Machine-learning estimates, not calculations

| Compound | Symmetry | Case | Theory | Remark | Result |
|---|---|---|---|---|---|
| rutile GeO₂ | #136 | Ga incorporated on the Ge sublattice next to Sn incorporated on the Ge sublattice | ML-estimated DFT-HSE06 | - | complex binding energy for neutral pair from neutral constituents (> 0 is attractive) 0.02 eV |
| ordered zinc-blende GeSi | #216 | Mg diffusing interstitially, charge state 0 | surrogate DFT-HSE06 | - | migration barrier 1.35 eV |
| β-N₄Si₃ | #176 | S incorporated on the N sublattice next to antisite Si on the N sublattice | ML-DFT-HSE06 | - | complex binding energy for (S_N–Si_N)²⁺ formed from S_N⁺ + Si_N⁺ (> 0 is attractive) -0.42 eV |
| rock-salt MgO | - | N at an interstitial site next to Ni at an interstitial site | ML-estimated DFT-HSE06 | shallow levels aren't counted | E_CBM - E(0/-) 1.81 eV |
| zinc-blende CdTe | - | C incorporated on the Te sublattice next to In incorporated on the Cd sublattice | ML-estimated DFT-HSE06 | - | complex binding energy for E_F at the CBM (> 0 is attractive) 0.86 eV |
| baddeleyite-type HfO₂ | - | Lu incorporated on the Hf sublattice next to Ni at an interstitial site | ML-DFT-HSE06 | - | complex binding energy for neutral pair from neutral constituents (> 0 is attractive) 3.28 eV |
| zinc-blende SeZn | #216 | migration of the Ta_Zn–V_Zn pair, charge state +1 | ML-predicted DFT-r2SCAN | - | migration barrier 1.71 eV |
| zinc-blende GaP | F-43m | Cd on Ga's site next to Si on P's site | ML-estimated DFT-HSE06 | - | complex binding energy for E_F at the CBM (> 0 is attractive) -0.61 eV |
| diamond-cubic Ge | #227 | substitutional Be impurity next to a substitutional Bi impurity | ML-DFT-HSE06 | - | complex binding energy for E_F at the CBM (> 0 is attractive) 0.83 eV |
| HfO₄Zr | #7 | Cu incorporated on the Zr sublattice next to F incorporated on the O sublattice, alloy with ordered site occupancy | surrogate DFT-HSE06 | shallow levels aren't counted | E(0/-) - E_VBM 1.57 eV |
| 4H-CSi | - | Au incorporated on the Si sublattice next to N incorporated on the C sublattice | ML-estimated DFT-HSE06 | - | complex binding energy for E_F at midgap (> 0 is attractive) 1.68 eV |
| wurtzite AlN | P63mc | Cl on N's site next to a vacancy of Al | ML-DFT-HSE06 | - | complex binding energy for (Cl_N–V_Al)⁻ formed from Cl_N²⁺ + V_Al³⁻ (> 0 is attractive) 4.62 eV |
| bixbyite In2O3 | Ia-3 | Ti on In's site next to interstitial Cr | ML-DFT-HSE06 | - | complex binding energy for (Ti_In–Crᵢ)²⁺ formed from Ti_In⁺ + Crᵢ⁺ (> 0 is attractive) -0.18 eV |
| 2H-WSe2 | P63/mmc | interstitial F next to interstitial H | ML-DFT-HSE06 | - | complex binding energy for (Fᵢ–Hᵢ)⁰ formed from Fᵢ⁻ + Hᵢ⁺ (> 0 is attractive) 0.75 eV |
| monoclinic O₂Zr | - | F incorporated on the O sublattice next to Mn at an interstitial site | ML-predicted DFT-HSE06 | shallow levels aren't counted | E(3+/2+) - E_VBM 2.49 eV |
| Cu | Fm-3m | P migration by the vacancy mechanism, fcc, on Cu's site, paired with a vacancy of Cu | surrogate DFT-r2SCAN | - | migration barrier 0.76 eV |
| sinoite (N₂OSi₂) | - | C incorporated on the Si sublattice next to H at an interstitial site | estimated DFT-HSE06 | shallow levels aren't counted | E(-/3-) - E_VBM 6.21 eV |
| zinc-blende InP | #216 | B incorporated on the In sublattice next to B incorporated on the In sublattice | ML-DFT-HSE06 | - | complex binding energy for (B_In–B_In)⁰ formed from B_In⁰ + B_In⁰ (> 0 is attractive) -0.24 eV |
| monoclinic Ga₂O₃ | - | Ge incorporated on the Ga sublattice next to a Ga interstitial | estimated DFT-HSE06 | shallow levels aren't counted | E_CBM - E(4+/2+) 1.07 eV |
| α-Al2O3 | R-3c | Y on Al's site next to interstitial F | ML-predicted DFT-HSE06 | - | complex binding energy for (Y_Al–Fᵢ)⁰ formed from Y_Al⁰ + Fᵢ⁰ (> 0 is attractive) 0.72 eV |
| O₄SiZr | #141 | Ta incorporated on the Zr sublattice next to C at an interstitial site | ML-predicted DFT-HSE06 | - | complex binding energy for E_F at midgap (> 0 is attractive) 0.37 eV |
| hexagonal GaN | - | As incorporated on the N sublattice next to P incorporated on the Ga sublattice | ML-predicted DFT-HSE06 | shallow levels aren't counted | E(2+/0) - E_VBM 2.7 eV |
| hexagonal BN | - | antisite N on the B sublattice next to Na at an interstitial site | ML-DFT-HSE06 | - | complex binding energy for (N_B–Naᵢ)⁰ formed from N_B⁰ + Naᵢ⁰ (> 0 is attractive) 2.6 eV |
| Cu2O | Pn-3m | Pd migration by the interstitial mechanism, cuprite, charge +2 | ML-estimated DFT-r2SCAN | - | migration barrier 0.75 eV |